Learned estimates of DFT results:

When a Si channel with a CaHfO3 dielectric is calculated with ML-r2SCAN with hybrid band edges (remark: a learned potential made the glass; this method failed a lab check), the electron barrier is 1.6 eV.

When a MoS2 monolayer channel with a SixTi1−xO2 (x = 0.6) dielectric is calculated with ML-r2SCAN with hybrid band edges (remark: a learned potential made the glass; this method failed a lab check), the electron barrier is 1.4 eV.